Learned estimates of DFT results for known or invented materials (not simulated directly):

Within ML-HSE06, Ti₂Ba₃O₅F₄ (space group R3̄m) is found to have a refractive index n of 1.91. Within ML-r²SCAN+rVV10, PbRh₂Y₂EuS₈ (space group Pnma) is found to have a largest magnetic moment from the spin density integrated over an atomic sphere of 6.76 μ_B. CaMgC₂O₆ (space group R3̄) was studied in ML-r²SCAN+U, where its F_vib(50 K) equals 106.6 meV/atom. Within ML-r²SCAN+U shifted to the HSE06 gap, BaVCo2Re2O12 (space group P-1) is found to have a refractive-index anisotropy at 589 nm of 0.113. Within ML-r²SCAN+rVV10 shifted to the HSE06 gap, MgK₂Te₂ (space group Ibam) is found to have a refractive-index anisotropy at 589 nm of 0.047. Sn₄Co₂Mg₃ (space group C2/m) was studied in ML-r2SCAN, where its logarithmic volume derivative of the magnetic moment equals 2.67. Within ML-r²SCAN, against HSE06's band edges, interstitial In in CaSiO3 (space group P21/c) is found to have a distance of the deepest charge transition level from the closer band edge of 2.28 eV. Rh₆Co₅Ga₂Y₃ (space group R3̄m) was studied in ML-r2SCAN, where its root-mean-square Fermi velocity equals 2.92 ×10⁵ m/s. Within ML-r²SCAN+rVV10 with HSE06 band edges, the MgF₂(100) (P4₂/mnm)/MgTiO₃(011̄2) (R3̄) heterojunction, coincidence cell 2 is found to have a CBO (film relative to the substrate) of 1.65 eV. Mo₂C (space group R3̄m) was studied in ML-r2SCAN, where its imaginary part of the interband dielectric function at 0.5 eV equals 39.5. Within ML-r2SCAN, Sc₆Ge₂SbSe₃ (space group Imm2) is found to have an unscreened Drude plasma energy of 3.04 eV. P4N4F8 (space group P21/c) was studied in ML-r²SCAN+SOC, where its spin splitting of the conduction band equals 0.0 meV. InIrNiHf (space group F4̄3m) was studied in ML-r2SCAN, where its light transmittance τ_v of a 10 nm layer equals 33.5 %. CaY2ZnN (space group P4/mmm) was studied in ML-r2SCAN, where its electronic density of states at the Fermi level N(E_F) equals 0.541 per eV per atom. PtCr₂Mn₂LaO₉ (space group P2/m) was studied in ML-r²SCAN+U, where its lower limit of lattice thermal conductivity equals 1.58 W/m·K. CdHgS₂ (space group R3m) was studied in ML-HSE06, where its birefringence equals 0.035.